Surrogate-model predictions

## SiC(110) [F-43m]/hexagonal GaN(0001)B
ML-predicted r2SCAN+rVV10 results
work of separation: 2.59 J/m²

## α-Ga(111)/tetragonal ZrO2(100)
ML-predicted r2SCAN+rVV10 results
remark: this method failed a lab check: work of separation
work of separation: 1.03 J/m²

## tetragonal MoO2(101)/trigonal ZrS2(0001)
ML-predicted r2SCAN+rVV10 results
remark: this method failed a lab check: work of separation
work of separation: 0.61 J/m²